Calculated results with some random noise added

[approximate DFT-HSE06] HfZrO4 (Pc), F on O's site next to Si on Hf's site, an ordered alloy: E(-/+) - E_VBM = 5.31 eV